Estimates from a network trained on simulations for real and hypothetical materials (not first-principles results).

When Ca2Y4Cu2Se2O7 (space group P4/nmm, tetragonal) is calculated with ML-r²SCAN, the minimum lattice thermal conductivity κ_min is 1.03 W/(m·K). When V2CoCuC (space group P4/mmm, tetragonal) is calculated with ML-r²SCAN (remark: probably metallic, and in good metals electrons carry most of the heat), the minimum lattice thermal conductivity κ_min is 1.68 W/(m·K). When Ca2Y7ZnP3 (space group P3, trigonal) is calculated with ML-r²SCAN (remark: probably metallic, and in good metals electrons carry most of the heat), the minimum lattice thermal conductivity κ_min is 0.641 W/(m·K). We ran ML-r²SCAN on Cd2BeO3 (space group Cmc21, orthorhombic) and found that its minimum lattice thermal conductivity κ_min is 1.11 W/(m·K). When Ta5AuRu4 (space group P4/mmm, tetragonal) is calculated with ML-r²SCAN (remark: probably metallic, and in good metals electrons carry most of the heat), the minimum lattice thermal conductivity κ_min is 0.806 W/(m·K). We ran ML-r²SCAN on LaCo2Ru (space group R-3m, rhombohedral) (remark: probably metallic, and in good metals electrons carry most of the heat) and found that its minimum lattice thermal conductivity κ_min is 0.675 W/(m·K). When La4InZn3 (space group Pmm2, orthorhombic) is calculated with ML-r²SCAN (remark: probably metallic, and in good metals electrons carry most of the heat), the minimum lattice thermal conductivity κ_min is 0.394 W/(m·K). We ran ML-r2SCAN+rVV10 on Ag2ScGaTe4 (space group I-4, tetragonal) and found that its minimum lattice thermal conductivity κ_min is 0.323 W/(m·K). We ran ML-r²SCAN on CaLaGe4Rh6 (space group Imm2, orthorhombic) (remark: probably metallic, and in good metals electrons carry most of the heat) and found that its minimum lattice thermal conductivity κ_min is 0.92 W/(m·K). We ran ML-r²SCAN on IrGe (space group P4/mmm) (remark: probably metallic, and in good metals electrons carry most of the heat) and found that its minimum lattice thermal conductivity κ_min is 0.806 W/(m·K). When MgRh2GeSe6 (space group R3, rhombohedral) is calculated with ML-r²SCAN, the minimum lattice thermal conductivity κ_min is 0.755 W/(m·K). When CeCuOLa (space group P4/nmm, tetragonal) is calculated with ML-r²SCAN (remark: probably metallic, and in good metals electrons carry most of the heat), the minimum lattice thermal conductivity κ_min is 0.606 W/(m·K).